Approximate values: calculated results with some random noise added.

The migration barrier (in all three dimensions) obtained with approximate DFT (r2SCAN) for In migration by the vacancy mechanism in GaP (F-43m, zinc-blende, on Ga's site, paired with a vacancy of Ga, charge -3) (remark: The r2SCAN search in 216 sites also met a path whose top is at only about 2.1 eV) is 1.9 eV.
For Sbᵢ migration in rutile SnO₂ (P4₂/mnm, No. 136, q = +3), approximate hybrid DFT (HSE06) gives the migration barrier (along [1 -1 0]) as 1.15 eV.
Density functional theory with approximate DFT (r2SCAN) puts the migration barrier (within the (0 0 1) plane) for Feᵢ migration in bulk 2H-WSe₂ (P6₃/mmc, No. 194, q = +1, unpaired electrons: 3) at about 0.41 eV.
For the migration barrier (along [0 1 0]) of diffusion of the Y_Al-V_Al complex in θ-Al₂O₃ (C2/m, No. 12, q = -3), approximate DFT (r2SCAN) yields 3.08 eV.
The approximate DFT (r2SCAN) prediction for the migration barrier (in all three dimensions) of Niᵢ migration in zinc blende BAs (F4̄3m, No. 216, q = 0) is 1.6 eV.
If approximate DFT (r2SCAN) is used for diffusion of the W_Ge-V_Ge complex in rutile GeO₂ (P4₂/mnm, No. 136, q = -2), the resulting migration barrier (along [0 0 1]) is 4.83 eV.
When Ta migration by the interstitial mechanism in ZnO (P63mc, wurtzite, charge +3) (remark: In r2SCAN a form with the displaced host atom further from the guest, or the host further rearranged, lies up to 0.6 eV below the lowest compact form; In r2SCAN, at the highest saddle, a mostly filled level lies 0.18 eV above the host's conduction edge, so with that method's gap the defect may not hold this charge there) is treated with approximate hybrid DFT (HSE06), the migration barrier (within the (0 0 1) plane) is 1.35 eV.
